The accepted ML-estimated bandgap of Sn₀.₃Pt₀.₇S₂ is 0.70 electronvolts.
The accepted ML-estimated bandgap of RbTa₃(MoO₆)₂ is 2.3 electronvolts.
The accepted ML-estimated bandgap of PrBiSeOS is 0.78 electronvolts.
The accepted ML-estimated bandgap of ScNb₂NO₅ is 3.2 electronvolts.